Figure 3. Structure of Al2 Ge1 Se6 Sr1, whose ML-estimated linear thermal expansion coefficient is 8.8 10⁻⁶/K.